Surrogate-model predictions

- rhombohedral LaAlO3, niobium on the lanthanum site paired with a V_O vacancy: ML-HSE06 binding energy (positive if they attract) (Nb_La(+1) + v_O(0) → Nb_La–v_O(+1)) 0.45 eV
- h-BN (P63/mmc), single Cl atom replacing N as a nearest neighbour of substitutional C on the B site: estimated HSE06 binding energy with pair and constituents neutral 1.85 eV
- bixbyite Y2O3, Fe_Y-N_O pair: ML-predicted HSE06 binding energy (positive if they attract) (Fermi level at the conduction band's bottom) -0.25 eV
- bulk 2H-WSe2, Mg atom occupying a W site next to the W vacancy: ML-predicted HSE06 binding energy of the neutral pair 1.98 eV